Machine-learning estimates, not calculations

Q: What does ML-predicted HSE06 give for a defect pair of a vacancy on the oxygen sublattice and interstitial fluorine in Cu2O (copper(I) oxide) (Pn-3m) (remark: shallow levels aren't counted)?
A: The ε(+/0) − Ev is 0.51 eV.

Q: What does surrogate HSE06 give for the chlorine–vacancy pair moving on the nitrogen sublattice in GaN (gallium nitride) (P63mc) (wurtzite, +3 charge state)?
A: The migration barrier is 4 eV.

Q: What does ML-HSE06 give for a defect pair of iron at the zinc position and interstitial iron in ZnTe (zinc telluride) (F-43m) (remark: shallow levels aren't counted)?
A: The ε(2+/+) − Ev is 0.23 eV.

Task: estimate the ML-estimated HSE06 result for Br on As's site next to Nb on Ga's site in zinc-blende GaAs (F-43m).
Answer: binding energy for neutral defects (energy released on pairing) 0.63 eV

Q: What does estimated HSE06 give for a defect pair of lutetium at the titanium position and rhenium at the strontium position in antiferrodistortive STO (remark: shallow levels aren't counted)?
A: The ε(+/0) − Ev is 2.73 eV.

Task: estimate the estimated HSE06 result for As on Si's site next to interstitial Cu in ZrSiO4 (I41/amd) (remark: shallow levels aren't counted).
Answer: ε(3+/2+) − Ev 1.64 eV

Task: estimate the surrogate HSE06 result for a defect pair of tin at the zirconium position and titanium at the zirconium position in monoclinic zirconium dioxide (P21/c).
Answer: binding energy for (Sn_Zr–Ti_Zr)′′′ formed from Sn_Zr′′ + Ti_Zr′ (energy released on pairing) -0.14 eV

Task: estimate the surrogate HSE06 result for a defect pair of sodium at the zinc position and silicon at the oxygen position in wurtzite zinc oxide (P63mc) (remark: shallow levels aren't counted).
Answer: ε(+/0) − Ev 1.66 eV

Task: estimate the ML-estimated HSE06 result for a defect pair of magnesium at the silicon position and interstitial manganese in 4H-silicon carbide.
Answer: binding energy for (Mg_Si–Mn_i)′ formed from Mg_Si′′ + Mn_i^• (energy released on pairing) 1.91 eV

Q: What does ML-HSE06 give for a defect pair of fluorine at the oxygen position and lithium at the hafnium position in baddeleyite-type hafnia (remark: shallow levels aren't counted)?
A: The ε(0/2-) − Ev is 1.5 eV.

Task: estimate the ML-HSE06 result for B on Ga's site next to N on O's site in β-Ga2O3 (C2/m).
Answer: binding energy for (B_Ga–N_O)^× formed from B_Ga^× + N_O^× (energy released on pairing) 0.2 eV

Task: estimate the ML-HSE06 result for a defect pair of chlorine at the oxygen position and tantalum at the titanium position in rutile (titanium dioxide) (remark: shallow levels aren't counted).
Answer: ε(4+/2+) − Ev 0.41 eV

Q: What does ML-estimated HSE06 give for La on Hf's site next to Y on Si's site in HfSiO4 (I41/amd) (remark: shallow levels aren't counted)?
A: The ε(2+/+) − Ev is 0.14 eV.

Q: What does surrogate HSE06 give for a defect pair of sulfur on a lattice site and interstitial chromium in silicon-I?
A: The binding energy for (S_Si–Cr_i)^•• formed from S_Si^• + Cr_i^• (energy released on pairing) is 0.43 eV.

Q: What does estimated HSE06 give for a defect pair of carbon at the oxygen position and chlorine at the oxygen position in bixbyite indium(III) oxide?
A: The binding energy for Fermi energy at the conduction band edge (energy released on pairing) is 0.11 eV.

Task: estimate the estimated HSE06 result for a defect pair of lanthanum at the aluminum position and the nitrogen self-interstitial in wurtzite aluminum nitride (P63mc) (remark: shallow levels aren't counted).
Answer: donor ionization energy (+/0) 3.6 eV

Q: What does estimated HSE06 give for Mg on Hf's site next to Si on Zr's site in HfZrO4 (Pc) (an ordered alloy)?
A: The binding energy for (Mg_Hf–Si_Zr)^× formed from Mg_Hf^× + Si_Zr^× (energy released on pairing) is 1.3 eV.

Task: estimate the ML-HSE06 result for a defect pair of hafnium at the aluminum position and niobium at the aluminum position in θ-aluminum oxide (C2/m).
Answer: binding energy for (Hf_Al–Nb_Al)′′ formed from Hf_Al′ + Nb_Al′ (energy released on pairing) 0.84 eV

Q: What does surrogate HSE06 give for a defect pair of calcium at the scandium position and gallium at the oxygen position in bixbyite scandia?
A: The binding energy for (Ca_Sc–Ga_O)′′′ formed from Ca_Sc′ + Ga_O′′ (energy released on pairing) is -0.49 eV.

Q: What does estimated HSE06 give for a defect pair of arsenic at the boron position and yttrium at the boron position in zinc blende boron nitride?
A: The binding energy for (As_B–Y_B)′′ formed from As_B′′ + Y_B^× (energy released on pairing) is 0.89 eV.

Q: What does ML-estimated r2SCAN give for the lithium–vacancy pair moving on the tantalum sublattice in TaC (tantalum carbide) (Fm-3m) (rock-salt)?
A: The migration barrier is 4.05 eV.

Q: What does ML-HSE06 give for Mo on In's site next to Zr on In's site in zinc-blende InP (F-43m)?
A: The binding energy for neutral defects (energy released on pairing) is 0.4 eV.

Q: What does estimated HSE06 give for a defect pair of manganese at the tin position and scandium at the tin position in tetragonal tin monoxide (remark: shallow levels aren't counted)?
A: The ε(+/0) − Ev is 0.16 eV.

Task: estimate the estimated HSE06 result for a defect pair of beryllium at the tungsten position and beryllium at the tungsten position in 2H-tungsten diselenide (remark: shallow levels aren't counted).
Answer: ε(2-/3-) − Ev 1.12 eV

Task: estimate the ML-predicted HSE06 result for a defect pair of boron at the silicon position and scandium at the silicon position in β-silicon nitride.
Answer: binding energy for (B_Si–Sc_Si)^• formed from B_Si^× + Sc_Si^• (energy released on pairing) 1.11 eV

Q: What does ML-predicted HSE06 give for a defect pair of calcium at the silicon position and germanium at the silicon position in Si2N2O (disilicon dinitride oxide) (Cmc21)?
A: The binding energy for (Ca_Si–Ge_Si)′′′′ formed from Ca_Si′′ + Ge_Si′′ (energy released on pairing) is -1.6 eV.

Task: estimate the estimated HSE06 result for a defect pair of gallium at the silicon position and platinum at the silicon position in zinc blende SiGe (alloy with ordered site occupancy) (remark: shallow levels aren't counted).
Answer: ε(-/2-) − Ev 0.82 eV

Q: What does estimated HSE06 give for a defect pair of phosphorus at the oxygen position and the oxygen self-interstitial in low quartz (silica) (remark: shallow levels aren't counted)?
A: The acceptor ionization energy (0/-) is 4.72 eV.

Task: estimate the ML-r2SCAN result for diffusion of interstitial manganese in Ge (germanium) (Fd-3m) (diamond-cubic, +1 charge state).
Answer: migration barrier 0.34 eV

Task: estimate the ML-HSE06 result for diffusion of interstitial sulfur in Y2O3 (yttria) (Ia-3) (bixbyite, +2 charge state).
Answer: migration barrier 1.85 eV

Q: What does ML-predicted HSE06 give for a defect pair of arsenic at the germanium position and calcium at the germanium position in tetragonal germania?
A: The binding energy for (As_Ge–Ca_Ge)^• formed from As_Ge^• + Ca_Ge^× (energy released on pairing) is 0.53 eV.

Task: estimate the ML-estimated HSE06 result for a defect pair of boron at the lanthanum position and hafnium at the lanthanum position in hexagonal lanthana.
Answer: binding energy for (B_La–Hf_La)′ formed from B_La′′ + Hf_La^• (energy released on pairing) 0.64 eV